Every entry in this file is a machine-learned estimate of what the listed functional would return, not a calculated or measured result. Some random noise has been added.

For Ba on Ge's site next to Cu on Si's site in zinc-blende SiGe (F-43m, an ordered alloy), the ML-HSE06 binding energy of the complex for neutral defects (energy cost of separating the pair) is about 1.6 eV.
ML-HSE06 predicts the pairing energy (neutral defects, positive = bound) for a vacancy–nitrogen defect pair (V_Si–N_i) in zinc-blende SiGe (modeled as an ordered alloy) to be 2.4 eV.
The ML-HSE06 number for the stepwise interstitial binding energy of palladium at an interstitial site trapped by a vacancy whose nearest neighbours include two Zn in diamond cubic Si (Fd-3m) (remark: all defects neutral) is 2.82 eV.
The sequential binding energy (energy with which the preformed neutral cluster holds one further neutral interstitial) that ML-HSE06 assigns to one tantalum atom in an interstitial position bound to a complex of one vacancy and four In on adjoining lattice sites in diamond-cubic Ge is 1.5 eV.
For reference, the ML-HSE06 binding energy (neutral defects, energy released on pairing) for the S interstitial complexed with the Co interstitial in Si is about 1.1 eV.
The neutral-interstitial binding energy obtained with ML-HSE06 for diamond-cubic Ge (Fd-3m) containing a single carbon interstitial attached to the vacancy-dopant cluster N2V is 3.3 eV.
In this work, the Eb for neutral pair from neutral constituents (positive = bound) for an In atom occupying a Ge lattice site next to a Re atom occupying a Ge lattice site (In(Ge)–Re(Ge)) in zincblende GeSi (alloy in an ordered configuration) at the ML-HSE06 level is 0.3 eV.
Based on ML-HSE06, the trap binding energy (last interstitial only, all species neutral, positive if trapped) for diamond cubic silicon (Fd-3m) containing an extra carbon atom between lattice sites attached to a vacancy with three S on neighbouring lattice sites is estimated at about 1.6 eV.
The entry for the Sn2V complex in α-Ge with the chromium interstitial attached records the ML-HSE06 sequential binding energy (energy with which the preformed neutral cluster holds one further neutral interstitial) as about 2.2 eV.
